Approximate values from a learned model for materials that may not exist (not calculations).

1. SrTi0.5Zr0.5O3/Ca0.5Sr0.5SnO3 heterojunction on Ba0.5Ca0.5HfO3(001): an ML model of a dielectric-dependent hybrid + spin-orbit coupling (remark: this method failed a lab check) CBM of Sr0.5Ca0.5SnO3 relative to SrZr0.5Ti0.5O3 -0.74 eV
2. Mo5Si3(100) on a La2Zr2O7(110) substrate: ML-r²SCAN+rVV10 with HSE06 band edges (remark: this method failed a lab check) barrier height Φ_Bn 1.66 eV
3. amorphous As13Se75Y12: ML-r²SCAN with HSE06's shift (remark: a learned potential made the glass; this method failed a lab check) estimated optical band gap (Tauc) 1.57 eV
4. triclinic ScB3S6 [P-1, No. 2]: ML-r2SCAN E_f -0.87 eV per atom
5. Ag12Fe17 [I-43m]: ML-r2SCAN shear elastic modulus 34.6 GPa
6. monoclinic Cs2RuO3 [P2_1/m, No. 11]: ML-r2SCAN E_f -1.43 eV per atom
7. amorphous Si0.49La0.43Sc0.08O1.745: ML-r2SCAN (remark: a learned potential made the glass) estimated energy gap including band tails 4.54 eV
8. Zn8Cd7HgS16 [P-1], S on Cd's site: ML-HSE06 (remark: further charges may be stable) (+/0) donor level above the valence band 0.68 eV